{"formula": "Zr4Sc5NiGe2C", "sg": "P-1, triclinic", "xc": "ML-r2SCAN meta-GGA", "interband imaginary permittivity ε″ at 1.25 eV": 24.6}
{"formula": "AgTiNbO5", "sg": "I4/mmm, tetragonal", "xc": "ML-r2SCAN shifted to the HSE06 gap", "predicted optical absorption onset relative to Eg [eV]": 0.687}